| Formula | Space group | System | Functional | Remark | Trap level Et − Ev (+/0) [eV] |
|---|---|---|---|---|---|
| monoclinic Pr₂(HPO₃)₃·H₂O | P2₁/c, No. 14 | nitrogen-for-oxygen substitution (NO) | ML-hybrid DFT (HSE06) | further charges may be stable; 4f levels left out | 2.3 |
| Cs6Cd6Te11 | P1 | Cd on Te's site | ML-DD-RSH-CAM | further charges may be stable | 1.3 |
| tetragonal K2 Li2 S1 Se1 | P4mm, No. 99 | sulfur vacancy (VS) | ML-hybrid DFT (HSE06) | further charges may be stable | 2.5 |
| rhombohedral C1 N2 Zn1 | R3̄m, No. 166 | native nitrogen interstitial (Nᵢ) | ML-r²SCAN with HSE06 band edges | further charges may be stable | 0.3 |
| triclinic Al1 Po3 Y1 | P1, No. 1 | niobium-for-polonium substitution (NbPo) | ML-r²SCAN+rVV10 with HSE06 band edges | further charges may be stable | 0.4 |
| monoclinic Sb2 Te3 | C2/m, No. 12 | scandium-for-tellurium substitution (ScTe) | ML-DD-RSH-CAM | further charges may be stable | 0.4 |
| triclinic Ge1 S3 Si1 | P1, No. 1 | germanium-on-silicon antisite (GeSi) | ML-DD-RSH-CAM | further charges may be stable | 0.4 |
| orthorhombic Ba1 Co1 O5 Y2 | Imm2, No. 44 | native oxygen interstitial (Oᵢ) | ML-r²SCAN with HSE06 band edges | further charges may be stable | 0.5 |
| monoclinic Hf4 Mg1 O9 | C2/m, No. 12 | magnesium vacancy (VMg) | ML-r²SCAN with HSE06 band edges | further charges may be stable | 1.1 |
| monoclinic Cu2 O7 Sr4 | P2₁/c, No. 14 | nitrogen-for-oxygen substitution (NO) | ML-hybrid DFT (HSE06) | further charges may be stable | 1.2 |
| CdP2 | I4122 | Ge on P's site | ML-r²SCAN with HSE06 band edges | further charges may be stable | 0.2 |
| wurtzite-stannite Cu₂CdSiS₄ | - | holmium-for-cadmium substitution (HoCd) | ML-DD-RSH-CAM | further charges may be stable; 4f levels left out | 2.7 |
| tetragonal Ge1 O7 Ta2 | I4̄, No. 82 | nitrogen-for-oxygen substitution (NO) | ML-hybrid DFT (HSE06) | further charges may be stable | 1.2 |
| C19H13ClO | Pc | interstitial C | ML-hybrid DFT (HSE06) | further charges may be stable | 1.1 |
| tetragonal Ga1 N2 Sc1 | I4̄2d, No. 122 | interstitial lithium atom (Liᵢ) | ML-DD-RSH-CAM | further charges may be stable | 4.1 |
| CaTe | R3m | Er on Ca's site | ML-hybrid DFT (HSE06) | further charges may be stable; 4f levels left out | 2.4 |
| trigonal In2 O6 Te1 | P321, No. 150 | zinc-for-indium substitution (ZnIn) | ML-hybrid DFT (HSE06) | further charges may be stable | 0.3 |
| orthorhombic As1 Mg1 P1 Sn1 | I2₁2₁2₁, No. 24 | aluminum-for-magnesium substitution (AlMg) | ML-r²SCAN+rVV10 with HSE06 band edges | further charges may be stable | 1.7 |
| MgBa7O8 | P3m1 | Al on Mg's site | ML-DD-RSH-CAM | further charges may be stable | 4.7 |
| BaCa2MgSi2O8 | P-3 | F on O's site | ML-r²SCAN with HSE06 band edges | further charges may be stable | 5.6 |
| cubic Mg1 O1 | Fm3̄m, No. 225 | lithium-for-magnesium substitution (LiMg) | ML-hybrid DFT (HSE06) | further charges may be stable | 0.0 |
| orthorhombic Cd2 Mg1 Se3 | Imm2, No. 44 | selenium-on-cadmium antisite (SeCd) | ML-hybrid DFT (HSE06) | further charges may be stable | 0.6 |
| cubic N12 P6 Se1 Y4 | I4̄3m, No. 217 | terbium-for-yttrium substitution (TbY) | ML-hybrid DFT (HSE06) | further charges may be stable; 4f levels left out | 0.3 |
| triclinic Nb2 Si1 Te4 | P1̄, No. 2 | tellurium-on-niobium antisite (TeNb) | ML-hybrid DFT (HSE06) | further charges may be stable | 0.2 |
| monoclinic Fe2 Li1 Na1 Se2 Te2 | P2₁/m, No. 11 | iron vacancy (VFe) | ML-hybrid DFT (HSE06) | further charges may be stable | 0.3 |
| rhombohedral Mg1 O3 Sn1 | R3c, No. 161 | interstitial hydrogen atom (Hᵢ) | ML-hybrid DFT (HSE06) | further charges may be stable | 4.1 |
| trigonal As2 Ca1 Mg2 | P3̄m1, No. 164 | native arsenic interstitial (Asᵢ) | ML-r²SCAN+rVV10 with HSE06 band edges | further charges may be stable | 0.8 |
| tetragonal Ag1 Cu1 Ga1 In1 Te4 | I4̄, No. 82 | strontium-for-silver substitution (SrAg) | ML-r²SCAN+rVV10 with HSE06 band edges | further charges may be stable | 1.1 |
| BaAs2O6 | P-31m | Ti on As's site | ML-r²SCAN with HSE06 band edges | further charges may be stable | 1.0 |
| monoclinic Nb1 O4 Sc1 | P2/c, No. 13 | tungsten-for-niobium substitution (WNb) | ML-r²SCAN with HSE06 band edges | further charges may be stable | 4.1 |
| rhombohedral Al1 Lu1 S2 Se1 | R3m, No. 160 | lutetium vacancy (VLu) | ML-hybrid DFT (HSE06) | further charges may be stable | 0.7 |
| rhombohedral Sb2 Se1 Te2 | R3̄m, No. 166 | selenium vacancy (VSe) | ML-DD-RSH-CAM | further charges may be stable | 0.2 |